Task: estimate the ML-r²SCAN+U result for monoclinic PbMgGe$_3$O$_7$(OH)$_2$·H$_2$O (space group P2$_1$/m).
Answer: average electron effective mass 0.69 m_e

Task: estimate the ML-DFT (r2SCAN) result for orthorhombic TlBrO$_4$ (space group Pnma).
Answer: average electron effective mass 0.97 m_e

Task: estimate the ML-r²SCAN+rVV10 result for tetragonal Cd$_2$Cs$_3$Cl$_2$F$_5$ (space group I4/mmm).
Answer: average electron effective mass 0.50 m_e

Q: What does ML-DFT (r2SCAN) give for Na2SrGeS4 (space group Fmm2)?
A: The average electron effective mass is 0.64 m_e.